A fitted model's guesses for possibly hypothetical materials

We ran ML-r2SCAN+SOC on Na₂Ag₂TiSe₄ (P1, triclinic) and found that its r2SCAN+SOC band gap is 1.48 eV.
We ran ML-r2SCAN+SOC on Y₄In₈Sn₃Se₁₂ (P4̄2₁c, tetragonal) and found that its r2SCAN+SOC band gap is 0.18 eV.
When Ca₇Ti₂Te₂O₁₁ (Cmm2, orthorhombic) is calculated with ML-r2SCAN+SOC, the r2SCAN+SOC band gap is 0.85 eV.
We ran ML-r2SCAN+SOC on C13H9ClB4 (P21) and found that its r2SCAN+SOC band gap is 2.66 eV.